Surrogate-model predictions (not first-principles results):

Sr6Ge2NS (P21/c) was studied in ML-r²SCAN+rVV10, where its formation enthalpy equals -1.02 eV atom⁻¹.

Y4Mn2Co2O11 (P-1) was studied in ML-r²SCAN+U, where its hole mass equals 1.79 m₀.

ZnInAlSe4 (I-4) was studied in ML-r²SCAN and r²SCAN+rVV10, where its low-frequency dielectric constant equals 9.2.

Within ML-DD-RSH-CAM, an oxygen antisite on the antimony site in Sr3(BO3)Sb (P63/mmc) (remark: further charges may be stable) is found to have an acceptor level (−1/0) above Ev of 2.68 eV.

The (010) surface plane of C13H9ClF5N (Pc) was studied in ML-r²SCAN+rVV10, where its surface energy per unit area equals 0.11 J/m².

Within ML-r2SCAN, Y2ZnCu9Ge4O21 (P21) (temperature: 300) is found to have a Tr(κL)/3 of the isotopically pure material at 300 K (BTE, r2SCAN functional) of 2.63 W/m·K.

a-Si22.2La21.3O16.4N40.1 was studied in ML-r2SCAN (remark: a learned potential made the glass), where its static k value equals 19.4.

Within ML-HSE06, SrTi(AsO4)2 (C2/m) is found to have a formation enthalpy of -2.17 eV atom⁻¹.

Within ML-r²SCAN+U, SrLiMo3O8 (P63mc) is found to have a modulus of elasticity in shear of 45.0 GPa.

Oxygen diffusion via vacancies in CaYZnSbO6 (Pc) (ion charge: -2, path: the easiest) was studied in ML-HSE06 on a learned potential's paths, where its migration barrier equals 0.69 eV.

Within ML-r2SCAN, the (11-20) surface plane of DyNd3O6 (R-3) (remark: 4f levels left out) is found to have an ionization potential of 4.26 eV.

Within ML-r²SCAN+rVV10, a two-layer GeAs2S4 slab (remark: this method failed a lab check) is found to have a separation work of 0.302 J/m².

Ac2CdSi6Ni2Hg (P-1) was studied in ML-r2SCAN, where its incompressibility equals 93 GPa.

Within ML-r²SCAN+rVV10, the arsenic (0001)/single-layer gallium(II) sulfide contact is found to have a Wad (unrelaxed) of 0.22 J/m².

Ba9Sr3As16P8 (P-421m) was studied in ML-r²SCAN+rVV10, where its formation enthalpy equals -1.04 eV atom⁻¹.

silicon (111) covered by aluminum tantalate (010), fit 4 was studied in ML-r²SCAN+rVV10 with HSE06 band edges, where its Ev(film) - Ev(substrate) equals -3.90 eV.